{"formula": "a-Zr–Al–O–N (27.8 at.% Zr, 12.5 at.% Al, 30.5 at.% O and 29.3 at.% N)", "xc": "ML-r2SCAN+rVV10", "remark": "a learned potential made the glass", "Young's modulus [GPa]": 154}